- Be4CdTe5 [I-4m2], N(Te): an ML model of the study of a defect (r2SCAN+rVV10, against HSE06's band edges) (remark: further charges may be stable) defect formation energy at mid-gap under the most favorable growth conditions 1.7 eV
- Bi2Te2Se [R-3m], La(Bi), at the defect's most favorable μ limit: ML-r2SCAN+rVV10 with HSE06 band edges (remark: further charges may be stable) defect formation energy at mid-gap 0.6 eV
- ordered SrHf0.5Zr0.5O3 [Fm-3m], V(O): an ML model of the study of a defect (r2SCAN, against HSE06's band edges) (remark: further charges may be stable) defect formation energy at mid-gap under the most favorable growth conditions -1.4 eV
- Al2CaSe4 [P4/nbm], Mg(Ca), at the defect's most favorable μ limit: ML-r2SCAN+rVV10 with HSE06 band edges (remark: further charges may be stable) defect formation energy at mid-gap 0.6 eV
- ordered In0.5Ga1.5O3 [P-1], Se(i): an ML model of the study of a defect (r2SCAN, against HSE06's band edges) (remark: further charges may be stable) defect formation energy at mid-gap under the most favorable growth conditions 3.7 eV
- PrLiO2 [P21/c], F(O), at the defect's most favorable μ limit: ML-r2SCAN with HSE06 band edges (remark: further charges may be stable) defect formation energy at mid-gap -1.0 eV
- CuCdGaS3 [Cm], interstitial Li, in the growth that favours it most: ML-r2SCAN with HSE06 band edges (remark: further charges may be stable) defect formation energy at mid-gap 0.9 eV
- SrWO4 [P4/nbm], Nb on Sr's site, in the growth that favours it most: ML-r2SCAN with HSE06 band edges (remark: further charges may be stable) defect formation energy at mid-gap 0.8 eV
- ZnCa2As2 [Cmc21], As(i), at the defect's most favorable μ limit: ML-r2SCAN with HSE06 band edges (remark: further charges may be stable) defect formation energy at mid-gap 1.9 eV
- MnZn4Se5 [I-4], V(Se), at the defect's most favorable μ limit: ML-r2SCAN with HSE06 band edges (remark: further charges may be stable) defect formation energy at mid-gap 2.2 eV
- CsW2O9Sb [P212121], Sb(W), at the defect's most favorable μ limit: ML-r2SCAN with HSE06 band edges (remark: further charges may be stable) defect formation energy at mid-gap 1.1 eV
- Cu2CdSnTe4 [I-42m], interstitial H, in the growth that favours it most: ML-r2SCAN+rVV10 with HSE06 band edges (remark: further charges may be stable) defect formation energy at mid-gap 1.7 eV